Approximate values from a learned model for real and hypothetical materials (not first-principles results):

We ran ML-r2SCAN on the (001) surface of SrH(OH) in P21/m and found that its ionization potential (IP) is 4.9 eV. When BaMg2O3(121) surface in Immm, orthorhombic is calculated with ML-r²SCAN+rVV10, the ionization potential (IP) is 4.3 eV. We ran ML-r²SCAN+rVV10 on hexagonal antiperovskite Ba3BiN(10-10) surface and found that its ionization potential (IP) is 3.3 eV. When the (100) surface of ZnSc2Se4 in Fd-3m is calculated with ML-r2SCAN, the ionization potential (IP) is 5.9 eV. We ran ML-r2SCAN on the (001) face of Ba3O2(O2) in I4/mmm, tetragonal and found that its ionization potential (IP) is 3.3 eV. When the (10-10) surface of Sr3NiPtO6 in R-3c is calculated with ML-r²SCAN+U, the ionization potential (IP) is 3.5 eV. When AuSc3O6(100) surface in P-1, triclinic is calculated with ML-r2SCAN, the ionization potential (IP) is 6.7 eV. When Na3Sc2AsSeS2(010) surface in P1, triclinic is calculated with ML-r2SCAN, the ionization potential (IP) is 4.0 eV. When the (11-1) surface of BaTi2O2N2 in C2 is calculated with ML-r2SCAN, the ionization potential (IP) is 4.3 eV. When the (11-20) surface of Sr3WO6 in R-3 is calculated with ML-r²SCAN+rVV10, the ionization potential (IP) is 4.4 eV. When Mg2CdS3(310) surface in Fdd2, orthorhombic is calculated with ML-r2SCAN, the ionization potential (IP) is 6.6 eV. When the (001) surface of Al2GeO5 in I41/amd is calculated with ML-r2SCAN, the ionization potential (IP) is 7.6 eV. We ran ML-r²SCAN+rVV10 on antifluorite Ca2Si(111) surface and found that its ionization potential (IP) is 2.8 eV. When the (121) surface of SrPb2In2O8 in P21/m is calculated with ML-r2SCAN, the ionization potential (IP) is 6.4 eV. When Rb3Ag3Sb2As4(110) surface in P1, triclinic is calculated with ML-r2SCAN, the ionization potential (IP) is 3.5 eV. We ran ML-r2SCAN on Mg11Fe2O10(111) surface in Cm, monoclinic and found that its ionization potential (IP) is 2.6 eV.